| crystal | space group | case | functional | remark | result |
|---|---|---|---|---|---|
| Cs₃SmSb₂ | Pccm | N_Sb | ML-HSE06 | further charges may be stable; 4f levels left out | transition level ε(0/-) measured from the VBM 1.49 eV |
| Ge19Te2Se8S3O6 | P3m1 | - | ML-r2SCAN+rVV10 | - | hole effective mass 0.65 m0 |
| TlCu₄S₈(01-12) | R3m | - | ML-RPBE | - | adsorption energy of atomic hydrogen at the GGA-RPBE level -0.24 eV |
| amorphous Zr3Se70Te27 | - | - | ML-r2SCAN+rVV10 | a learned potential made the glass | mass density 4.76 g/cm3 |
| Mn₈Fe₁₅B₆ | Fm-3m | - | ML-r²SCAN | - | predicted Eg 0.00 eV |
| CsMn4O8 | C2/m | at 300 K | ML-r2SCAN+U | - | isotopically pure lattice thermal conductivity 9.1 W/mK |
| non-crystalline As₃₇Ge₉Se₃₈Te₁₆ | - | - | an ML model of a learned potential | - | mass density 4.50 g/cm3 |
| AcCl₂ | P6₃/mmc | - | ML-r2SCAN+rVV10 and HSE06 | - | static relative permittivity 8.4 |
| orthorhombic CsS (011)/monoclinic hafnium oxide (11-1) junction | - | - | ML-r2SCAN+rVV10 with HSE06 band edges | - | band offset VBM(CsS) − VBM(HfO₂) 3.36 eV |
| Ba₃Ga₅HN₃O₂F₉ | Pnma | - | ML-r2SCAN+rVV10 | - | elastic shear modulus 38.6 GPa |
| Ba₂AgNi₃F₁₂ | C2/c | - | ML-r2SCAN+U | - | elastic shear modulus 25.6 GPa |
| NbWCrMg | F-43m | - | ML-r²SCAN | - | formation energy from the elements 0.26 eV atom⁻¹ |
| film of ScIr₂ on gallium nitride (0001) | - | - | ML-r²SCAN | - | areal energy density of the interface 0.74 J/m2 |
| silver niobate/SrHf₀.₇₅Ti₀.₂₅O₃ heterojunction, strained to SrHfO₃ (001) | - | - | an ML model of a dielectric-dependent hybrid + spin-orbit coupling | this method failed a lab check | band offset VBM(AgNbO₃) − VBM(SrHf₀.₇₅Ti₀.₂₅O₃) 1.02 eV |
| amorphous hafnium oxide covered by Ca₃Pt | - | - | ML-r²SCAN | a learned potential made the glass | unrelaxed work of separation 2.56 J/m2 |
| Ce₂Rh₄Pt₂Si(101) | P4/mmm | - | ML-r²SCAN | - | work function Φ 3.81 eV |
| AgCdInSe₃(011) | C222₁ | - | ML-r²SCAN | - | ionization potential 5.81 eV |
| Ba₂GaGe₃ | Fmmm | - | ML-r²SCAN | - | formation energy from the elements -0.59 eV atom⁻¹ |
| Fe2TeS4 | P21 | (100) surface | ML-r²SCAN | - | ionization potential 5.14 eV |
| CsScBi4AuC11 | Pmmm | - | ML-r2SCAN+rVV10 | - | formation energy from the elements -0.05 eV atom⁻¹ |
| Nd₂Th₃Mg₂SiGe₃ | F-43m | - | ML-r²SCAN | - | formation energy from the elements -0.64 eV atom⁻¹ |
| Na₂PbP₂O₇ | P-1 | - | ML-r²SCAN | - | static relative permittivity 11.1 |
| MgAuBi(100) | F-43m | - | ML-r2SCAN+rVV10 | - | work function Φ 4.24 eV |
| KP₄N₇ | Pmmm | - | ML-r²SCAN | without LO-TO splitting | ω_max(Γ) 1376 1/cm |